Estimates for ideal, clean interfaces

| Crystal | Method | Remark | Ideal work of separation [J/m²] |
|---|---|---|---|
| cubic YH2(111)/cubic TaC(100) | surrogate r2SCAN+rVV10 | - | 2.03 |
| Sr-terminated orthorhombic perovskite-structured SrHfO3(010)/CuAu(101) interface | surrogate r2SCAN+rVV10 | this method failed a lab check: a work of adhesion's change between two substrates | 0.95 |
| Pm-3m SrMg(111) on Fm-3m LaP(100) | surrogate r2SCAN+rVV10 | this method failed a lab check: work of separation | 1.13 |
| cubic AlSb(110)/orthorhombic PtO2(100) | surrogate r2SCAN+rVV10 | - | 3.28 |